Machine-learning estimates for materials that may not exist.

With ML-r²SCAN, we obtain for Y3Lu9W2Se22 (space group P-1) (at 300 K) a lattice thermal conductivity κ_pure of isotopically pure material of 2.07 W m-1 K-1.